{"formula": "SrTiO3", "sg": "R-3", "xc": "ML-r2SCAN meta-GGA", "static k value": 22}
{"formula": "RbNdTe4", "sg": "P4/nbm", "xc": "ML-r2SCAN and r2SCAN+rVV10", "static k value": 12}
{"formula": "Au(NO2)(NO3)4", "sg": "P21/c", "xc": "ML-r2SCANh", "static k value": 4.4}
{"formula": "Pr4AgBiO8", "sg": "P-42c", "xc": "ML-r2SCAN and r2SCAN+rVV10", "static k value": 20}
{"formula": "CdSb4S7", "sg": "P-3m1", "xc": "ML-r2SCAN and r2SCAN+rVV10", "static k value": 120}
{"formula": "Ba2ZnS3", "sg": "Cc", "xc": "ML-r2SCAN meta-GGA", "static k value": 14}
{"formula": "Li5TcS6", "sg": "C2/m", "xc": "ML-r2SCAN meta-GGA", "static k value": 35}
{"formula": "GaAsO4·H2O", "sg": "P-1", "xc": "ML-r2SCAN meta-GGA", "static k value": 8}
{"formula": "BaSrTiFeNiF10", "sg": "P3m1", "xc": "ML-r2SCAN+U and HSE06", "static k value": 12}
{"formula": "Y4ZnF8", "sg": "C2", "xc": "ML-r2SCAN meta-GGA", "static k value": 12}
{"formula": "Ag2GaFeSe4", "sg": "I-4", "xc": "ML-r2SCAN meta-GGA", "static k value": 12}
{"formula": "Ca2SiTe4", "sg": "Pnma", "xc": "ML-HSE06 hybrid DFT", "static k value": 9}
{"formula": "AgGa3P2Se2", "sg": "P-4m2", "xc": "ML-r2SCAN meta-GGA", "static k value": 11}
{"formula": "BaBrF", "sg": "P4/nmm", "xc": "ML-r2SCAN and r2SCAN+rVV10", "static k value": 8}
{"formula": "K2PdCl2F4", "sg": "I4/mmm", "xc": "ML-r2SCANh", "static k value": 7}
{"formula": "Co2FeO3(PO4)", "sg": "Cm", "xc": "ML-r2SCAN+U and HSE06", "static k value": 13}
{"formula": "Ga3Ag3Te2Pd3S14O12", "sg": "P-1", "xc": "ML-r2SCAN meta-GGA", "static k value": 9}
{"formula": "SrCaFeSbO6", "sg": "Pmc21", "xc": "ML-r2SCAN+U and HSE06", "static k value": 19}
{"formula": "Sn3Ga2O8", "sg": "C2/m", "xc": "ML-r2SCAN+U and HSE06", "static k value": 11}
{"formula": "Ca2YVO6", "sg": "P21/c", "xc": "ML-HSE06 hybrid DFT", "static k value": 73}
{"formula": "Li3RhH6", "sg": "Pnma", "xc": "ML-r2SCAN and r2SCAN+rVV10", "static k value": 12}
{"formula": "CdPtF6", "sg": "R-3", "xc": "ML-r2SCAN meta-GGA", "static k value": 5.2}
{"formula": "BeZnSi6Ag4O16", "sg": "Ama2", "xc": "ML-HSE06 hybrid DFT", "static k value": 7}
{"formula": "C5H3ClCuN2O2", "sg": "Pc", "xc": "ML-r2SCAN and r2SCAN+rVV10", "static k value": 5.0}
{"formula": "Pb4CdS5", "sg": "P-42m", "xc": "ML-r2SCAN+rVV10", "static k value": 77}
{"formula": "TaVO4", "sg": "P21/c", "xc": "ML-r2SCAN+U and HSE06", "static k value": 45}
{"formula": "CaBi2SiO6", "sg": "P-1", "xc": "ML-r2SCAN and PBEsol", "static k value": 23}
{"formula": "GaP3O9", "sg": "Cc", "xc": "ML-r2SCAN+U and HSE06", "static k value": 5.7}
{"formula": "Ag4B4SSe7", "sg": "P2", "xc": "ML-HSE06 hybrid DFT", "static k value": 9}
{"formula": "Sr23Ca9O32", "sg": "P4/mmm", "xc": "ML-r2SCAN meta-GGA", "static k value": 22}
{"formula": "AcSnSbO6", "sg": "P-31c", "xc": "ML-r2SCAN meta-GGA", "static k value": 12}
{"formula": "ordered ZnGeAs1.5P0.5", "sg": "C2", "xc": "ML-r2SCAN meta-GGA", "static k value": 14}